Please note that all values here are machine-learned estimates of the indicated method's results, not actual calculations or measurements. Some random noise has been added.

In this work, the pair stabilization energy (energy saved by combining two neutral defects into a neutral complex) for CeO2 (Fm-3m) containing Si at a site normally held by O and an interstitial Cl atom as nearest neighbours at the estimated HSE06 level is 0.73 eV.
Estimated HSE06 | a complex of the Co_i defect and In occupying one Si site at nearest-neighbour separation in SiGe (F-43m) | pair binding energy (neutral charge states, negative if unbound) | 1.5 eV
At the estimated HSE06 level, the binding energy (drop in energy from two distant neutral defects to one neutral pair) for an extra Pd atom between lattice sites next to the Ag interstitial in SiGe is 0.9 eV.
The estimated HSE06 functional places the defect-pair binding energy for the nearest-neighbour configuration of an extra Sc atom between lattice sites and Se on a host lattice site in C (Fd-3m) (remark: all defects neutral) at 1.9 eV.
For a layer of Pt(001) on a substrate of RuO2(100) (rutile structure) with 1.1e15 atoms/cm² of F sandwiched between them (remark: not checked against measurements), the estimated r2SCAN work of separation is about 1.4 J/m².
With the estimated HSE06 functional, the pair binding energy for a single Se vacancy and one Zr atom in place of a host Mo atom on neighbouring sites in monolayer MoSe2 (remark: all defects neutral) works out to 1.6 eV.
As for Bi substituting for Ge at the boundary between Ge(111) and a film of BaSi (remark: an idealized interface), the segregation energy (best interface site versus semiconductor bulk, negative values favour pile-up) with estimated r2SCAN comes out at about -1.72 eV.
